Properties predicted by machine learning.

* hafnium zirconium carbide Hf2Zr3C4 [C2/m]: ML-r2SCAN intensity reflection coefficient at 450 nm 40 %
* Pr2HfO5 [Pnma]: ML-HSE06, of the electrons alone, at long wavelengths optical refractive index 1.9
* V-Cr-In compound VCrIn [I4mm]: ML-r2SCAN magnon bandwidth 677 meV
* gold aluminum selenide Au4Al7Se2 [P-3m1]: ML-r2SCAN net spin moment 0.00 μB/atom
* TaNb7Zn4Ge4O32 [P2]: ML-r²SCAN + SOC r2SCAN gap with SOC 3.3 eV
* Y2RuPtIn4 [Amm2]: ML-r2SCAN elastic anisotropy index Aᵁ 1.8
* YIr2Mn3 [P42/mnm]: ML-r2SCAN reflectance at the dip 49 %
* Ca7Mg2Zn12Ni3Ir4 [C2]: ML-r2SCAN minimum unscreened ħω_p over polarizations 2.4 eV